Approximate values from a learned model

ML-r2SCAN+rVV10 gives monoclinic Al1 Se4 Te1 [P2/m] a minimum unscreened plasma energy over polarizations of 2.05 eV.
ML-r2SCAN+U gives CuMgV2O6 [P1] a ΔE to next VB (same spin) of 0.302 eV.